Learned estimates of DFT results for known or invented materials

[ML-r²SCAN+rVV10] Rb4PbBr6 in R-3c: phonon free energy at 200 K = -37.1 meV atom⁻¹
[ML-r²SCAN+rVV10] SnN2S2 in C2/m: phonon free energy at 200 K = 30.7 meV atom⁻¹
[ML-r²SCAN] PdPbO4 in I4_1/a: phonon free energy at 200 K = 53.8 meV atom⁻¹
[ML-r²SCAN] Cu2GaScTe2S2 in C2: phonon free energy at 200 K = 3.2 meV atom⁻¹
[ML-r²SCAN+U] SrMn2SnP2O11 in Pc: phonon free energy at 200 K = 72.5 meV atom⁻¹
[ML-r²SCAN] YZnCu3SiSe4S2 in Pc: phonon free energy at 200 K = 6.6 meV atom⁻¹
[ML-r²SCAN] Cu2HgSnTe2S2 in C2: phonon free energy at 200 K = -7.8 meV atom⁻¹
[ML-r²SCAN] V6GeP in Pm-3: phonon free energy at 200 K = 31.9 meV atom⁻¹
[ML-r²SCAN] Mg7In14SnAs14O44 in C2/c: phonon free energy at 200 K = 45.9 meV atom⁻¹
[ML-r²SCAN] LiSr2CuN2 in P4_2/mnm: phonon free energy at 200 K = 32.9 meV atom⁻¹
[ML-r²SCAN] K3Er(CO3)3 in Ama2: phonon free energy at 200 K = 77.9 meV atom⁻¹
[ML-r²SCAN+U] La2U4Ni3Ge3Se3O32 in P2_1: phonon free energy at 200 K = 55.8 meV atom⁻¹
[ML-r²SCAN] TiRh3C in Pm-3m: phonon free energy at 200 K = 20.8 meV atom⁻¹
[ML-r²SCAN] CoPd3Ti8 in Pm-3m: phonon free energy at 200 K = 15.8 meV atom⁻¹
[ML-r²SCAN+rVV10] Pb3TeSe8 in R-3m: phonon free energy at 200 K = -18.3 meV atom⁻¹
[ML-r²SCAN+rVV10] magnesium indium telluride in I-4: phonon free energy at 200 K = -15.5 meV atom⁻¹
[ML-r²SCAN] LiLa5S8 in F-43m: phonon free energy at 200 K = 7.2 meV atom⁻¹
[ML-r²SCAN] Ba2PdOF6 in Cc: phonon free energy at 200 K = 26.8 meV atom⁻¹
[ML-r²SCAN] CaAu2 in Imma: phonon free energy at 200 K = -24.8 meV atom⁻¹
[ML-r²SCAN] Y2BiSbO7 in Imma: phonon free energy at 200 K = 47.2 meV atom⁻¹
[ML-r²SCAN+rVV10] CaP3NOF18 in Cmce: phonon free energy at 200 K = 63.3 meV atom⁻¹
[ML-r²SCAN] tantalum trialuminide in P4_2/mnm: phonon free energy at 200 K = 32.8 meV atom⁻¹
[ML-r²SCAN] SbMg2AlO6 in R3: phonon free energy at 200 K = 74.1 meV atom⁻¹
[ML-r²SCAN+rVV10] Sr2PtAs in Fm-3m: phonon free energy at 200 K = -21.7 meV atom⁻¹
[ML-r²SCAN] Cu(PF6)F in Imma: phonon free energy at 200 K = 56.2 meV atom⁻¹
[ML-r²SCAN] NaCuO3 in R-3c: phonon free energy at 200 K = 54.9 meV atom⁻¹
[ML-r²SCAN] Ba2Zr3S8 in C2/m: phonon free energy at 200 K = 11.3 meV atom⁻¹
[ML-r²SCAN] AgSiGaSe in R3m: phonon free energy at 200 K = 3.2 meV atom⁻¹
[ML-r²SCAN] InSc3O6 in Cm: phonon free energy at 200 K = 58.1 meV atom⁻¹
[ML-r²SCAN] InFe3O6 in R3: phonon free energy at 200 K = 56.8 meV atom⁻¹
[ML-r²SCAN+U+rVV10] rubidium nickel tribromide in P6_3/mmc: phonon free energy at 200 K = -20.9 meV atom⁻¹
[ML-r²SCAN] Ru2ZnSi2 in C2/m: phonon free energy at 200 K = 29.6 meV atom⁻¹